These calculated values have been blurred a little, so none is exact.

In this work, the conduction band step from Ag2BaSnSe4 to CdS for a cubic CdS(111)A/orthorhombic Ag2BaSnSe4(010) heterostructure at the approximate r²SCAN+rVV10 with HSE06 band edges level is about -0.42 eV.
In the case of Pt diffusing interstitially in diamond-cubic Si (net charge 0), the 3D migration barrier from approximate r2SCAN meta-GGA is about 0.12 eV.
Q: What is the approximate r²SCAN+rVV10 with HSE06 band edges conduction band step from arsenene to HfSSe for a bilayer with HfSSe on top of arsenene? A: -1.7 eV.
Approximate r²SCAN+rVV10 with HSE06 band edges | a cubic CsPbCl3(100)/tetragonal SnO(001) heterostructure | valence band step from SnO to CsPbCl3 | -0.21 eV
For reference, the approximate HSE06 hybrid DFT metastable Ec − ε(0/-) for an Y atom occupying a La lattice site adjacent to a F atom occupying an O lattice site in A-type La2O3 is about 1.00 eV.
The approximate PBE0 value of the ε(+/-) − Ev for an O vacancy defect adjacent to a Ga atom occupying a Ge lattice site in tetragonal GeO2 is 3.19 eV.
According to approximate r2SCAN meta-GGA, the ε(+/0) − Ev for F in an interstitial position adjacent to a Sn atom occupying a Si lattice site in alpha-quartz SiO2 (remark: Sn_Si–F_i(+1) can rearrange into a lower defect; Sn_Si–F_i can rearrange into a lower defect; the host may rearrange around Sn_Si–F_i(+1)) equals about -0.19 eV.
According to approximate r2SCAN meta-GGA, the impurity-vacancy binding energy (positive for attraction) for Cu migration by the vacancy mechanism in Ir (Fm-3m, fcc, on Ir's site, paired with a vacancy of Ir) equals about -0.13 eV.
For reference, the approximate r2SCAN meta-GGA E_rel of the interface interstitial vs. the main interface site for the chlorine interstitial at the interface between In0.5Al0.5As and the In0.5Ga0.5As(001) substrate (1.44×10¹⁴/cm²) is -0.05 eV.
Our approximate r2SCAN meta-GGA estimate of the change in the band-edge discontinuities (Ge side minus Si side) for O in an interfacial interstitial site of the Ge-on-Si(001) heterostructure (1.69×10¹⁴/cm²) (remark: a nearly equal site gives another shift) is 0.05 eV.
System: an Al atom occupying a B lattice site adjacent to an Al atom occupying a B lattice site in h-BN (No. 194) (remark: Al_B–Al_B(0) has rearranged away from the named sites; Al_B–Al_B(-1) has rearranged away from the named sites); functional: approximate HSE06 hybrid DFT; ε(0/-) − Ev: 4.5 eV.
